# Properties predicted by machine learning for known or invented materials (not simulated directly)

When Y2ZrNb4InIr in P-1 is calculated with ML-r²SCAN, the plasma frequency ωp is 2.88 eV.

When Ba21Sr3Y10Zn9Hg6 in P-3m1 is calculated with ML-r²SCAN+rVV10, the plasma frequency ωp is 1.37 eV.

We ran ML-r²SCAN on V6Mo5Ni in Immm, orthorhombic and found that its plasma frequency ωp is 4.39 eV.

When Ca3Cu3Ag in Pbcm is calculated with ML-r²SCAN, the plasma frequency ωp is 3.70 eV.

When CaYAl8Cu11 in Pm is calculated with ML-r²SCAN, the plasma frequency ωp is 4.19 eV.

When LiPt2Sn3 in P63/mmc is calculated with ML-r²SCAN, the plasma frequency ωp is 5.25 eV.

We ran ML-r²SCAN on HfZrTa3Fe in Pm, monoclinic and found that its plasma frequency ωp is 2.83 eV.

When YPd4Ba in F-43m is calculated with ML-r²SCAN, the plasma frequency ωp is 3.42 eV.

We ran ML-r²SCAN, from the Fermi surface on Ba8GeIr4Pt3O24 in I-4m2, tetragonal and found that its average plasma frequency ωp is 1.01 eV.

When Dy2Ni3Al in P6_3/mmc, hexagonal is calculated with ML-r²SCAN, the plasma frequency ωp is 3.32 eV.

We ran ML-r²SCAN+U on Sr2FeRhO6 in P3m1, trigonal and found that its plasma frequency ωp is 1.76 eV.

We ran ML-r²SCAN on Hf8NiGa5 in I-4, tetragonal and found that its plasma frequency ωp is 1.80 eV.

We ran ML-r²SCAN on La3U2NiBRu7 in P-42m and found that its plasma frequency ωp is 2.97 eV.

When Y2Ir3CuSb4 in Pmmn, orthorhombic is calculated with ML-r²SCAN, the plasma frequency ωp is 3.68 eV.

When CsSc2Rh4S3 in P-3m1, trigonal is calculated with ML-r²SCAN, the plasma frequency ωp is 3.13 eV.

We ran ML-r²SCAN on Y5Mg5B8 in R-3m, rhombohedral and found that its plasma frequency ωp is 3.20 eV.